Machine-learning estimates for materials that may not exist (not simulated directly).

ML-r2SCAN+rVV10 predicts that ML indium monoselenide supported on graphite has a work of adhesion W_adh for rigid separation of 0.3 J/m².
ML-r2SCAN+rVV10 predicts that ML WSSe (S side down) supported on yttrium(10-10) has a work of adhesion W_adh for rigid separation of 2.6 J/m².
ML-r2SCAN+rVV10 predicts that ML platinum disulfide supported on arsenic(01-12) has a work of adhesion W_adh for rigid separation of 0.4 J/m².
ML-r2SCAN+rVV10 predicts that ML gallium selenide supported on rhodium(110) has a work of adhesion W_adh for rigid separation of 1.3 J/m².
ML-r2SCAN+rVV10 predicts that monolayer BiOBr on TaS2 has a work of adhesion W_adh for rigid separation of 0.2 J/m².
ML-r2SCAN+rVV10 gives ML MoSSe (S side down) supported on ruthenium(0001) a work of adhesion W_adh for rigid separation of 1.7 J/m².
ML-r2SCAN+rVV10 predicts that ML gallium(II) sulfide supported on palladium ditelluride has a work of adhesion W_adh for rigid separation of 0.2 J/m².
ML-r2SCAN+rVV10 gives ML zirconium nitride chloride supported on hafnium ditelluride a work of adhesion W_adh for rigid separation of 0.2 J/m².
ML-r2SCAN+rVV10 predicts that ML palladium disulfide supported on palladium ditelluride has a work of adhesion W_adh for rigid separation of 0.3 J/m².
ML-r2SCAN+rVV10 predicts that ML zirconium disulfide supported on titanium ditelluride has a work of adhesion W_adh for rigid separation of 0.3 J/m².
ML-r2SCAN+rVV10 predicts that ML antimony telluride supported on CuZn(110) has a work of adhesion W_adh for rigid separation of 0.8 J/m².
ML-r2SCAN+rVV10 predicts that ML palladium disulfide supported on silver(111) has a work of adhesion W_adh for rigid separation of 0.8 J/m².